Estimated by a model fitted to DFT

palladium(100) [Fm-3m] on a trititanium aluminide (10-10) [P6_3/mmc] substrate
functional: ML-r2SCAN+rVV10
interfacial work of separation: 5.4 J m-2

Pm-3m YPt3(100) on Pnnm PtGe2(101)
functional: ML-r2SCAN+rVV10
interfacial work of separation: 3.25 J m-2

Cu2SnTe3(101) [Imm2] on a copper(II) sulfide (0001) [P6_3/mmc] substrate
functional: ML-r2SCAN+rVV10
interfacial work of separation: 0.8 J m-2

copper(I) iodide (110) [F-43m] on a barium magnesium niobate (10-12) [P-3m1] substrate
functional: ML-r2SCAN+rVV10
interfacial work of separation: 0.55 J m-2

chromium(110) coating on osmium diboride (210)
functional: ML-r2SCAN+rVV10
remark: this method has passed no lab check, and failed one on pairs that react
interfacial work of separation: 4.09 J m-2

Co2FeSi(111) [Fm-3m] on an iron(100) [Im-3m] substrate
functional: ML-r2SCAN+rVV10
interfacial work of separation: 5.57 J m-2

indium(101) [I4/mmm] on a niobium monoboride (001) [Cmcm] substrate
functional: ML-r2SCAN+rVV10
interfacial work of separation: 2.53 J m-2

terbium vanadate (110) [I4_1/amd] on a zinc silicon nitride (100) [Pna2_1] substrate
functional: ML-r2SCAN+rVV10
interfacial work of separation: 1.34 J m-2

Ba2ZrO4(001) [I4/mmm] on a Ca4Bi2O(001) [I4/mmm] substrate
functional: ML-r2SCAN+rVV10
interfacial work of separation: 0.63 J m-2

TmTl(110) [Pm-3m] on a Ba4As2O(101) [I4/mmm] substrate
functional: ML-r2SCAN+rVV10
remark: this method failed a lab check: work of separation
interfacial work of separation: 1.09 J m-2

tantalum disilicide (0001) [P6_422] on a rubidium hydride (100) [Fm-3m] substrate
functional: ML-r2SCAN+rVV10
remark: this method failed a lab check: work of separation
interfacial work of separation: 1.2 J m-2

Fd-3m LuRh2(110) on I-42m Cu2ZnGeS4(110)
functional: ML-r2SCAN+rVV10
remark: this method failed a lab check: work of separation
interfacial work of separation: 2.33 J m-2

Cd(0001) on TaN(001) (rock salt structure)
functional: ML-r2SCAN+rVV10
remark: this method has passed no lab check, and failed one on pairs that react
interfacial work of separation: 1.23 J m-2

I-42d AgAlS2(103) on Ibam SiSe2(100)
functional: ML-r2SCAN+rVV10
interfacial work of separation: 0.27 J m-2

YPd3(111) [Pm-3m] on a silver(100) [Fm-3m] substrate
functional: ML-r2SCAN+rVV10
interfacial work of separation: 2.49 J m-2

iridium oxide (110) [P4_2/mnm] on a cesium dichloroiodide (01-12) [R-3m] substrate
functional: ML-r2SCAN+rVV10
remark: this method failed a lab check: work of separation
interfacial work of separation: 1.29 J m-2

Sb(0001) on NbN(110) (rock salt structure)
functional: ML-r2SCAN+rVV10
remark: this method has passed no lab check, and failed one on pairs that react
interfacial work of separation: 1.35 J m-2

molybdenum dioxide (10-1) [P2_1/c] on a PdCoO2(0001) [R-3m] substrate
functional: ML-r2SCAN+rVV10
interfacial work of separation: 2.69 J m-2

Al3Sc(111) coating on cadmium fluoride (110)
functional: ML-r2SCAN+rVV10
remark: this method failed a lab check: a work of adhesion's change between two substrates
interfacial work of separation: 1.54 J m-2

strontium disulfide (001) [I4/mcm] on a TiPtSn(100) [F-43m] substrate
functional: ML-r2SCAN+rVV10
interfacial work of separation: 2.67 J m-2

titanium diselenide (0001) [P-3m1] on a HfMo2(111) [Fd-3m] substrate
functional: ML-r2SCAN+rVV10
interfacial work of separation: 2.39 J m-2

Pm-3m SrMg(100) on Pnma LaAsTe(101)
functional: ML-r2SCAN+rVV10
remark: this method failed a lab check: work of separation
interfacial work of separation: 1.27 J m-2

nickel monosilicide (111) [Pnma] on a copper(100) [Fm-3m] substrate
functional: ML-r2SCAN+rVV10
interfacial work of separation: 3.45 J m-2

titanium trialuminide (001) [I4/mmm] on a magnesium sulfide (100) [Fm-3m] substrate
functional: ML-r2SCAN+rVV10
remark: this method failed a lab check: work of separation
interfacial work of separation: 1.49 J m-2